Estimates, from a fitted model

Columns: ML-estimated fundamental band gap [eV]; ML-estimated static dielectric constant; ML-estimated Debye temperature Θ_D [K]; ML-estimated coefficient of thermal conductivity [W m⁻¹ K⁻¹]; ML-estimated highest optical phonon frequency [cm-1]
Mg$_{2}$Cd$_{1.2}$Be$_{1.8}$Te$_{5}$ is 2.8 8.9 212 2.13 440
V$_{3}$Bi(SrS$_{4}$)$_{3}$ is 1.5 15.8 237 0.86 500
Cu$_{2}$CePtO$_{6}$ is 1.4 16.3 351 4.00 660
Ga0.9In0.1As is 1.3 13.3 326 11.9 270
Rb2AgSbTe4 is 0.71 13.9 132 0.445 180
Cu$_{2}$FeGeS$_{3.2}$Se$_{0.8}$ is 1.7 11.8 302 2.29 380
Bi0.04Te0.06Cd0.098Hg0.882Se0.98 is 0.71 25.6 143 0.476 200
SrLaAgSe2S [Cmcm] is 2.3 14.8 235 1.01 230
Cu$_{0.63}$Ag$_{1.47}$Zn$_{1.04}$Ge$_{0.48}$Si$_{0.48}$Se$_{4}$ is 1.7 10.3 220 0.490 410
Cu0.78S0.22NbN2 is 1.1 26.4 453 6.8 790
Hg$_{2}$H$_{18}$C$_{3}$Cl$_{7}$N$_{9}$ is 3.9 6.3 204 0.79 3500
MgSiTe3 is 1.5 12.1 190 1.22 470
Cu$_{1.8}$S$_{0.2}$MoSeO$_{7}$ is 2.5 9.7 298 1.54 1000
Hf$_{6}$Al$_{4}$C$_{6}$S$_{27}$ is 2.5 9.5 219 1.84 1100
K$_{0.8}$Rb$_{0.2}$AuI$_{4}$ is 1.3 8.1 98.2 0.423 200
Sb$_{3.5}$Y$_{1.5}$S$_{7}$ is 1.4 42.0 239 1.10 330
B0.9Fe0.1As is 1.2 12.0 516 41.3 730
SrRu$_{0.12}$Mn$_{0.88}$O$_{3}$ is 1.7 49.4 476 2.76 670
Tl4SnI6 is 2.1 30.7 105 0.277 96
Cs2Ti0.17Sn0.83Br6 [Fm-3m] is 2.2 7.2 114 0.450 240
LiNaSeO4 is 5.1 6.4 379 1.98 940
Zn$_{0.46}$S$_{0.54}$ [P6$_{3}$/mmc, hexagonal] is 2.9 12.3 320 4.60 330
Cs$_{1.5}$Rb$_{0.5}$PdBr$_{6}$ [Fm-3m, cubic] is 1.5 6.9 117 0.57 260
CoAg$_{0.9}$Cu$_{0.1}$S$_{2}$ is 0.9 12.6 276 2.53 400
CsFe$_{5}$Hg$_{4}$Te$_{12}$ is 0.48 19.2 146 0.80 240
Tb$_{2}$RhCoO$_{6}$ [P2$_{1}$/c, monoclinic] is 0.72 16.2 376 2.72 620
NbAgS3 is 0.8 35.2 281 1.14 410
KNd2AgS4 is 2.2 13.6 249 1.45 280
Cs$_{3}$TaSe$_{4}$ is 2.8 7.1 110 0.64 280
TiS$_{1.9}$O$_{0.1}$ is 0.71 92 332 4.04 430
Rb$_{2}$Se$_{0.4}$S$_{0.6}$I$_{6}$ is 1.6 8.5 105 0.409 280
Ba$_{3}$Au$_{0.05}$In$_{0.95}$S$_{4}$Cl is 3.3 12.7 221 0.91 350